Calculated results with some random noise added

| Compound | System | Method | Binding energy (positive if they attract) (Fermi level at the valence band's top) [eV] |
|---|---|---|---|
| wurtzite AlN | Ge_Al-Hf_Al pair | approximate HSE06 | -0.66 |